Compound & Space group & Functional & Elastic shear modulus [GPa] \\
\hline
BaMnAlCo8Ag3 & Amm2 & ML-r²SCAN & 35.4 \\
rhombohedral MgTl2As2 & R-3m, #166 & ML-r2SCAN+rVV10 & 19.0 \\
rhombohedral Y7ScGe4O4 & R-3m, #166 & ML-r2SCAN+rVV10 & 58 \\
tetragonal La4SiTe3 & I4/mmm, #139 & ML-r2SCAN+rVV10 & 32.2 \\